compound  method  remark  electron Schottky barrier [eV]
monolayer SnS2 on Sn(100)  ML-r²SCAN+rVV10 with HSE06 band edges  this method failed a lab check  0.2
monolayer PtS2 on V(110)  ML-r²SCAN+rVV10 with HSE06 band edges  this method failed a lab check  1.9
monolayer BiOCl contacted by Ru(10-10)  ML-r²SCAN+rVV10 with HSE06 band edges  this method failed a lab check  -0.3
monolayer BiOI contacted by Re(10-10)  ML-r²SCAN+rVV10 with HSE06 band edges  this method failed a lab check  -0.5
monolayer MoS2 on NiAl(110)  ML-r²SCAN+rVV10 with HSE06 band edges  this method failed a lab check  0.6
monolayer HfSe2 contacted by Cu(110)  ML-r²SCAN+rVV10 with HSE06 band edges  this method failed a lab check  0.2
monolayer antimonene contacted by Pd(100)  ML-r²SCAN+rVV10 with HSE06 band edges  this method failed a lab check  1.0
monolayer MoSi2N4 contacted by TaN(100)  ML-r²SCAN+rVV10 with HSE06 band edges  this method failed a lab check  -0.1
monolayer SnSe contacted by TiN(110)  ML-r²SCAN+rVV10 with HSE06 band edges  this method failed a lab check  0.8
monolayer GaS on Ta(110)  ML-r²SCAN+rVV10 with HSE06 band edges  this method failed a lab check  1.6
monolayer GeSe contacted by Rh(111)  ML-r²SCAN+rVV10 with HSE06 band edges  this method failed a lab check  0.8
monolayer GaSe contacted by Fe(110)  ML-r²SCAN+rVV10 with HSE06 band edges  this method failed a lab check  0.8